| compound | space group | functional | electron mass (in the ab plane) [m_e] |
|---|---|---|---|
| SmZnIO6 | P312 | ML-r2SCAN meta-GGA | 0.54 |
| V3O6(AsO4) | P-4 | ML-r²SCAN+U | 2.58 |
| Th2N2S | P63/mmc | ML-r2SCAN meta-GGA | 0.54 |
| Tl2VF6 | P42/mnm | ML-r²SCAN+U | 24.8 |
| RbAg2BiCl6 | R-3 | ML-r²SCAN+rVV10 | 0.74 |
| BiCa2InO6 | R3 | ML-r2SCAN meta-GGA | 0.48 |
| Bi4In2S9 | P-3c1 | ML-r²SCAN+rVV10 | 0.37 |
| RaCl2 | P63/mmc | ML-r2SCAN meta-GGA | 0.49 |
| Zr5Cr10Ag10Se12S18 | P-31m | ML-r2SCAN meta-GGA | 1.55 |
| YOCl | R-3m | ML-r²SCAN+rVV10 | 1.09 |
| Cd2GeI6 | P-31m | ML-r²SCAN+rVV10 | 0.45 |
| CdPuF6 | R-3m | ML-r²SCAN+U | 22.2 |
| Li3Y3TiS8 | R-3m | ML-r2SCAN meta-GGA | 1.19 |
| BiAl2S4 | P4/nnc | ML-r²SCAN+rVV10 | 4.2 |
| Bi2H4S | R-3m | ML-r2SCAN meta-GGA | 0.30 |
| Hg7RuBr12 | P31c | ML-r²SCAN+rVV10 | 0.40 |
| MgAlIO6 | P42nm | ML-r2SCAN meta-GGA | 0.48 |
| Al7CdCuTe4Se8 | I-4 | ML-r²SCAN+rVV10 | 0.286 |
| Cu3TaO3S | R3m | ML-r2SCAN meta-GGA | 0.59 |
| GaFe2VO6 | R3 | ML-r²SCAN+U | 5.6 |
| Al4Sb3As | I-42m | ML-r²SCAN+rVV10 | 0.30 |
| TlCrTaO6 | P312 | ML-r2SCAN meta-GGA | 2.24 |
| RhSbO4 | I41md | ML-r²SCAN+U | 0.50 |
| BiCoO3 | R-3 | ML-r2SCAN meta-GGA | 1.68 |
| FrCrW2O8 | I-42m | ML-r²SCAN+U | 2.06 |
| RbTbS2 | R-3m | ML-r²SCAN+rVV10 | 0.49 |
| Mg2TiZrO6 | R3 | ML-r2SCAN meta-GGA | 6.1 |
| Nb4Sb8Mo3O31 | P4/ncc | ML-r2SCAN meta-GGA | 2.29 |
| HgCr2S7 | P32 | ML-r²SCAN+rVV10 | 2.87 |
| NaKRuF6 | P312 | ML-r2SCAN meta-GGA | 47 |
| FrSrScCl6 | P-31c | ML-r²SCAN+rVV10 | 24.3 |
| MgCd3Cl8 | R-3m | ML-r²SCAN+rVV10 | 0.37 |